Estimates from a network trained on simulations (not simulated directly):

Compound  Symmetry  Functional  λ at the reflectance dip [nm]
Ba2 In7 Si1  P-4m2, no. 115  ML-r²SCAN  559